Machine-learning estimates, not calculations

ML-HSE06 predicts that a complex of a single F atom replacing O and the Na_i defect at nearest-neighbour separation in quartz (SiO2) (P3221) (remark: shallow levels aren't counted) has a transition level above valence band (+2/0) of 3.79 eV.
ML-HSE06 gives Ge on Ga's site next to Mn on Ga's site in wurtzite GaN (P63mc) (remark: shallow levels aren't counted) a transition level above valence band (+1/0) of 1.17 eV.